Learned estimates of DFT results for real and hypothetical materials:

ML-r2SCAN+rVV10 and r2SCAN predicts that SnCl4 (C2/m) has a maximum polar-mode LO frequency ωLO of 363 cm⁻¹. ML-r2SCAN and r2SCAN+rVV10 gives Mg4Se3O (Pmn2_1) a maximum polar-mode LO frequency ωLO of 546 cm⁻¹. ML-r2SCAN+rVV10 and r2SCAN predicts that Zn2MoO5 (P2_1/m) has a maximum polar-mode LO frequency ωLO of 998 cm⁻¹. ML-DFT (r2SCAN) gives In4SnS4 (Pa-3) a maximum polar-mode LO frequency ωLO of 307 cm⁻¹. ML-DFT (r2SCAN) predicts that Ba2Sr3O5 (P321) has a maximum polar-mode LO frequency ωLO of 470 cm⁻¹. ML-DFT (r2SCAN) gives Zr2O(SbO4)2 (C2/m) a maximum polar-mode LO frequency ωLO of 906 cm⁻¹. ML-DFT (r2SCAN) predicts that Pb(BF4)2 (C2/m) has a maximum polar-mode LO frequency ωLO of 1199 cm⁻¹. ML-r2SCAN and r2SCAN+rVV10 gives SrCa5S2O4 (C2/m) a maximum polar-mode LO frequency ωLO of 545 cm⁻¹.